| Crystal | Symmetry | System | Functional | Ionization energy [eV] |
|---|---|---|---|---|
| Sn2ClF3 | P213 | (100) surface | ML-DFT-r2SCAN | 6.4 |